Output of a DFT surrogate for known or invented materials (not simulated directly)

| formula | space group | system | method | remark | result |
|---|---|---|---|---|---|
| tetragonal Ir$_5$InO$_4$ | P4/mmm | - | ML-DFT-r2SCAN | - | bulk modulus 249 GPa |
| RuO$_2$ (110)/BiOCl monolayer junction | - | - | ML-r2SCAN+rVV10 with HSE06 band edges | this method failed a lab check | Schottky barrier height for electrons 0.52 eV |
| ErPt3 on InAlAs2(110) | - | - | ML-r2SCAN with HSE06 band edges | this method failed a lab check; 4f levels left out | Schottky barrier height for electrons 0.60 eV |
| cubic Mo$_6$PtAl | Pm-3 | (211) face | ML-DFT-r2SCAN | - | vacuum work function 4.34 eV |